# Values estimated by a neural network (not simulated directly)

When La2CoInO6 in P21/c is calculated with ML-r²SCAN+U and HSE06, the ε_inf is 4.94.

When a (010)-oriented GeO12Pb6Ti2 surface in C2/m is calculated with ML-DFT-PBEsol, the ionization potential (IP) is 4.81 eV.